Estimated by a model fitted to DFT

Task: estimate the ML-r2SCAN+rVV10 result for Ag (111)/CeO2 (110) (fluorite structure) (remark: this method failed a lab check: a work of adhesion's change between two substrates).
Answer: interfacial work of separation 0.8 J/m²

Q: What does ML-r2SCAN+rVV10 give for Pm-3m VIr3(110) on P21 Te2O5(001) (remark: this method failed a lab check: work of separation)?
A: The interfacial work of separation is 2.8 J/m².